Values estimated by a neural network for known or invented materials (not first-principles results):

Q: What does ML-r²SCAN give for LiMg7B16 (P-3m1, No. 164)?
A: The elastic constant (C33) is 275 GPa.